| crystal | space group | theory | result |
|---|---|---|---|
| calcium yttrium bromide (CaY2Br8) | C2/c, no. 15 | ML-r2SCAN+U+rVV10 | V/N 33.6 Å³ per atom |
| intermetallic Zr2CuAg | Pmma, no. 51 | ML-r2SCAN | average interband dielectric loss factor ε″ over the 800–2500 nm band 23.6 |
| intermetallic TmZn | Pm-3m, no. 221 | ML-r2SCAN | luminous transmittance of a 10 nm thick film 26.3 % |
| KErTe2(10-14) on cadmium oxide (100) | - | ML-r2SCAN+rVV10 | minimum distance across the interface d_min 2.21 Å |